According to ML-r2SCAN+rVV10 with HSE06 band edges, the ZnO(11-20)/CrSe2(100) [Pa-3] interface has a valence band discontinuity ΔEv (positive if higher in the film) of -1.58 eV. According to ML-r2SCAN+rVV10 with HSE06 band edges, the hexagonal CdS(10-10)/CuInS2(110) interface has a valence band discontinuity ΔEv (positive if higher in the film) of -0.93 eV. At the ML-r2SCAN+rVV10 with HSE06 band edges level, the GaF3(10-14)/RuSi(110) interface shows a valence band discontinuity ΔEv (positive if higher in the film) of -5.78 eV. At the ML-r2SCAN+rVV10 with HSE06 band edges level, the Cu2GeS3(010)/AlGaAs2(112) [zincblende (110)] interface shows a valence band discontinuity ΔEv (positive if higher in the film) of 0.18 eV. According to ML-r2SCAN+rVV10 with HSE06 band edges, the Bi2O2Se(101)/ScF3(110) interface has a valence band discontinuity ΔEv (positive if higher in the film) of 5.00 eV. According to ML-r2SCAN+rVV10 with HSE06 band edges, the RbF(100)/RbSr(110) [Pm-3m] interface has a valence band discontinuity ΔEv (positive if higher in the film) of -6.31 eV. At the ML-r2SCAN+rVV10 with HSE06 band edges level, the BeTe(110)/PbTi3O7(100) interface shows a valence band discontinuity ΔEv (positive if higher in the film) of 1.70 eV. At the ML-r2SCAN+rVV10 with HSE06 band edges level, the Cu3PSe4(010)/ε-GaSe(0001) interface shows a valence band discontinuity ΔEv (positive if higher in the film) of 0.16 eV. At the ML-r2SCAN+rVV10 with HSE06 band edges level, the SmSF(001)/Ca2SnO4(010) interface (remark: 4f levels left out) shows a valence band discontinuity ΔEv (positive if higher in the film) of 1.34 eV. At the ML-r2SCAN+rVV10 with HSE06 band edges level, the MgBr2(0001)/trigonal La2O3(0001) interface shows a valence band discontinuity ΔEv (positive if higher in the film) of -1.80 eV. According to ML-r2SCAN+rVV10 with HSE06 band edges, the InGaZnO4(11-20)/KTbS2(0001) interface, fit 2 (remark: 4f levels left out) has a valence band discontinuity ΔEv (positive if higher in the film) of -2.44 eV. According to ML-r2SCAN+rVV10 with HSE06 band edges, Pmc21 ScAlN2(010) [wurtzite (10-10)] on Pbca PdS2(001), fit 2 has a valence band discontinuity ΔEv (positive if higher in the film) of -0.63 eV. At the ML-r2SCAN+rVV10 with HSE06 band edges level, the CuAlTe2(110)/Rh2S3(001) interface, fit 2 shows a valence band discontinuity ΔEv (positive if higher in the film) of 0.22 eV. At the ML-r2SCAN+rVV10 with HSE06 band edges level, the HgF2(110)/CuInSe2(110) interface shows a valence band discontinuity ΔEv (positive if higher in the film) of -2.06 eV. At the ML-r2SCAN+rVV10 with HSE06 band edges level, the Ca2Ga2O5(010)/Si(110) interface, fit 3 shows a valence band discontinuity ΔEv (positive if higher in the film) of -2.78 eV. At the ML-r2SCAN+rVV10 with HSE06 band edges level, P2/c ScTaO4(010) on C2/m Al2O3(100) shows a valence band discontinuity ΔEv (positive if higher in the film) of -0.57 eV.